# Approximate values from a learned model for materials that may not exist (not simulated directly)

[ML-r2SCAN+rVV10 with HSE06 band edges] single-layer TiS3/NbS2 interface (remark: this method failed a lab check): n-SBH = 0.96 eV